Predictions of a model fitted to DFT.

We ran ML-r2SCAN+rVV10 with HSE06 band edges on a vacant K site (VK) in monoclinic Ca2K3PaSe6 (space group C2/m) (under the most favorable growth conditions for the defect) (remark: further charges may be stable) and found that its defect formation enthalpy with the Fermi energy at midgap is 0.22 eV. We ran ML-r2SCAN+rVV10 with HSE06 band edges on a N dopant on a Se site (NSe) in monoclinic OSeSi (space group P21/c) (under the most favorable growth conditions for the defect) (remark: further charges may be stable) and found that its defect formation enthalpy with the Fermi energy at midgap is 2.16 eV. We ran an ML model of the study of a defect (r2SCAN, against HSE06's band edges) on a P dopant on a S site (PS) in rhombohedral Li4S5Zn3 (space group R3m) (remark: further charges may be stable) and found that its E_form (mid-gap Fermi level, growth conditions favoring the defect) is 0.64 eV. When Cl on O's site in CaTe2O5 (space group P21/c) (in the growth that favours it most) is calculated with ML-r2SCAN with HSE06 band edges (remark: further charges may be stable), the defect formation enthalpy with the Fermi energy at midgap is 1.19 eV. We ran ML-r2SCAN with HSE06 band edges on Cd on the Zn site (CdZn) in rhombohedral CdO2Zn (space group R-3m) (under the most favorable growth conditions for the defect) (remark: further charges may be stable) and found that its defect formation enthalpy with the Fermi energy at midgap is 0.09 eV. We ran ML-r2SCAN with HSE06 band edges on a Cr dopant on a S site (CrS) in triclinic C15H12N4OS (space group P-1) (under the most favorable growth conditions for the defect) (remark: further charges may be stable) and found that its defect formation enthalpy with the Fermi energy at midgap is 3.51 eV. We ran ML-r2SCAN+rVV10 with HSE06 band edges on H in an interstitial position (H_i) in trigonal BaBi4Mg5 (space group P-3m1) (under the most favorable growth conditions for the defect) (remark: further charges may be stable) and found that its defect formation enthalpy with the Fermi energy at midgap is 1.17 eV. When an Ir dopant on a P site (IrP) in trigonal Ba2P2Zn (space group P3m1) (under the most favorable growth conditions for the defect) is calculated with ML-r2SCAN with HSE06 band edges (remark: further charges may be stable), the defect formation enthalpy with the Fermi energy at midgap is 2.16 eV. We ran ML-r2SCAN with HSE06 band edges on a F dopant on a S site (FS) in monoclinic Ca19Cd3S27Sn6Zr (space group C2/c) (under the most favorable growth conditions for the defect) (remark: further charges may be stable) and found that its defect formation enthalpy with the Fermi energy at midgap is 1.27 eV. When Se vacancy in BaB2Se6 (space group C2/m) (in the growth that favours it most) is calculated with ML-r2SCAN+rVV10 with HSE06 band edges (remark: further charges may be stable), the defect formation enthalpy with the Fermi energy at midgap is 0.71 eV. When a Ho dopant on a Ba site (HoBa) in orthorhombic Al4BaS7 (space group Pmn21) (under the most favorable growth conditions for the defect) is calculated with ML-r2SCAN with HSE06 band edges (remark: further charges may be stable), the defect formation enthalpy with the Fermi energy at midgap is 1.13 eV. We ran an ML model of the study of a defect (r2SCAN, against HSE06's band edges, with one trapped carrier's self-interaction removed) on a Si dopant on an Al site (SiAl) in triclinic Al5GaIn5S17ScTe (space group P1) (remark: further charges may be stable) and found that its E_form (mid-gap Fermi level, growth conditions favoring the defect) is 0.12 eV. When a Si dopant on a B site (SiB) in monoclinic BNa3P2 (space group P21/c) (under the most favorable growth conditions for the defect) is calculated with ML-r2SCAN with HSE06 band edges (remark: further charges may be stable), the defect formation enthalpy with the Fermi energy at midgap is 1.77 eV. We ran ML-r2SCAN+rVV10 with HSE06 band edges on Pm on La's site in La4N2Te3 (space group C2/c) (in the growth that favours it most) (remark: further charges may be stable) and found that its defect formation enthalpy with the Fermi energy at midgap is 0.15 eV. When Co on Mg's site in MgGeP2 (space group I-42d) (in the growth that favours it most) is calculated with ML-r2SCAN with HSE06 band edges (remark: further charges may be stable), the defect formation enthalpy with the Fermi energy at midgap is 1.70 eV. When a Bi dopant on a Se site (BiSe) in rhombohedral As4CdGa4Se (space group R3m) (under the most favorable growth conditions for the defect) is calculated with ML-r2SCAN with HSE06 band edges (remark: further charges may be stable), the defect formation enthalpy with the Fermi energy at midgap is 1.32 eV. When a N dopant on an O site (NO) in triclinic Ba2GaO3 (space group P1) (under the most favorable growth conditions for the defect) is calculated with ML-r2SCAN with HSE06 band edges (remark: further charges may be stable), the defect formation enthalpy with the Fermi energy at midgap is 1.22 eV. We ran ML-r2SCAN+rVV10 with HSE06 band edges on a N dopant on a S site (NS) in monoclinic K2NpS6Y2 (space group C2/m) (under the most favorable growth conditions for the defect) (remark: further charges may be stable) and found that its defect formation enthalpy with the Fermi energy at midgap is 2.10 eV. When Cl in an interstitial position (Cl_i) in monoclinic Ag2CdSe3SiTe (space group Cm) is calculated with an ML model of the study of a defect (r2SCAN+rVV10, against HSE06's band edges) (remark: further charges may be stable), the E_form (mid-gap Fermi level, growth conditions favoring the defect) is 1.72 eV. When a vacant S site (VS) in orthorhombic CaGa2S4 (space group Fddd) (under the most favorable growth conditions for the defect) is calculated with ML-r2SCAN with HSE06 band edges (remark: further charges may be stable), the defect formation enthalpy with the Fermi energy at midgap is 1.98 eV. When a Tb self-interstitial (Tb_i) in monoclinic NbO4Tb (space group P2/c) is calculated with an ML model of the study of a defect (r2SCAN, against HSE06's band edges) (remark: further charges may be stable), the E_form (mid-gap Fermi level, growth conditions favoring the defect) is 2.22 eV. When a Cl dopant on an O site (ClO) in orthorhombic O11P2W2 (space group Pnma) (under the most favorable growth conditions for the defect) is calculated with ML-r2SCAN with HSE06 band edges (remark: further charges may be stable), the defect formation enthalpy with the Fermi energy at midgap is -0.49 eV. We ran an ML model of the study of a defect (r2SCAN+rVV10, against HSE06's band edges) on interstitial Cd in As4S3 (space group Pnma) (remark: further charges may be stable) and found that its E_form (mid-gap Fermi level, growth conditions favoring the defect) is 2.16 eV. When a Te dopant on a Se site (Te_Se) in sulvanite-type Cu3Se4V (under the most favorable growth conditions for the defect) is calculated with ML-r2SCAN with HSE06 band edges (remark: further charges may be stable), the defect formation enthalpy with the Fermi energy at midgap is 0.24 eV. When V on Sn's site in Ag2ZnSnS4 (space group I-4) (in the growth that favours it most) is calculated with ML-r2SCAN with HSE06 band edges (remark: further charges may be stable), the defect formation enthalpy with the Fermi energy at midgap is 0.75 eV. When interstitial H in CaGe2O5 (space group P-1) is calculated with an ML model of the study of a defect (r2SCAN, against HSE06's band edges) (remark: further charges may be stable), the E_form (mid-gap Fermi level, growth conditions favoring the defect) is 0.29 eV. We ran an ML model of the study of a defect (r2SCAN+rVV10, against HSE06's band edges) on a Sb dopant on an As site (SbAs) in rhombohedral AsInSeZn (space group R3m) (remark: further charges may be stable) and found that its E_form (mid-gap Fermi level, growth conditions favoring the defect) is 0.24 eV. We ran an ML model of the study of a defect (r2SCAN+rVV10, against HSE06's band edges) on Cl on O's site in MgZnO2 (space group Pmn21) (remark: further charges may be stable) and found that its E_form (mid-gap Fermi level, growth conditions favoring the defect) is 0.07 eV. We ran ML-r2SCAN+rVV10 with HSE06 band edges on H in an interstitial position (H_i) in tetragonal Ga2Te5 (space group I4/m) (under the most favorable growth conditions for the defect) (remark: further charges may be stable) and found that its defect formation enthalpy with the Fermi energy at midgap is 1.62 eV. When an I dopant on a Te site (ITe) in monoclinic CdLi2Se2SiTe2 (space group C2) (under the most favorable growth conditions for the defect) is calculated with ML-r2SCAN+rVV10 with HSE06 band edges (remark: further charges may be stable), the defect formation enthalpy with the Fermi energy at midgap is 1.01 eV. When a vacant O site (VO) in monoclinic MoO10WZn4 (space group P2/c) (under the most favorable growth conditions for the defect) is calculated with ML-r2SCAN with HSE06 band edges (remark: further charges may be stable), the defect formation enthalpy with the Fermi energy at midgap is -0.66 eV. When N in an interstitial position (N_i) in orthorhombic O4TiZn2 (space group Imma) is calculated with an ML model of the study of a defect (r2SCAN, against HSE06's band edges, with one trapped carrier's self-interaction removed) (remark: further charges may be stable), the E_form (mid-gap Fermi level, growth conditions favoring the defect) is 4.79 eV.